Estimates, from a fitted model

# ML-estimated ion-clamped dielectric constant; ML-estimated Debye temperature Θ_D [kelvin]; ML-estimated bulk modulus [GPa]; ML-estimated total thermal conductivity [W/(m K)]; ML-estimated formation enthalpy [eV per atom]
SrAgAuGeSe4 is 7.6 160 37.2 0.45 -0.74
LiMg3ZnP3 is 7.4 470 58 4.2 -0.79
SiV4S8 is 11.3 400 85 2.2 -1.07
Al0.13Ga0.87N (P6_3mc, hexagonal) is 4.95 640 200 28 -0.84
RbMg2Br5 is 2.86 160 16.3 0.78 -1.86
P7.8As0.2S8.1 is 5.4 210 10.9 2.6 -0.21
Bi(YO2)3 is 4.32 390 122 2.1 -3.19
Ag8In2O11Sn2 is 5.0 250 106 1.5 -0.98
Nd0.58Bi0.42PO4 is 3.57 390 96 1.8 -2.77
In0.2PGa0.8 is 9.1 410 82 20 -0.48
K3Al2F9 is 1.88 390 39.8 3.3 -3.63
Li2BrNO3 is 2.56 280 23.3 1.4 -1.14
B0.0069Al0.64Ga0.2231In0.13N is 4.56 710 188 11 -1.20
MgAs0.03Sb1.97S4 is 7.6 220 28.4 1.3 -0.66
Sm0.24Sc0.76VO4 is 4.26 470 142 5.4 -3.09
Al0.9In0.1N is 4.34 820 193 19 -1.47
CrCO4 is 4.26 500 54 6.3 -1.74
Ir2O7S2 is 4.67 310 68 9 -1.04
SnC is 8.9 460 139 160 0.49
ZrPCl is 7.2 270 32.0 5.3 -1.68
Cd0.89Zn0.11O is 5.1 340 147 4.3 -1.37
Al0.64In0.13Ga0.23N0.9I0.1 (P6_3mc, hexagonal) is 4.75 580 150 5.9 -1.15
Na4MnO4 is 3.25 430 61 3.0 -1.82
ordered AsTe1.5S5.5 is 7.4 180 14.6 1.2 -0.05
PtI2 is 7.9 120 21.7 2.5 -0.16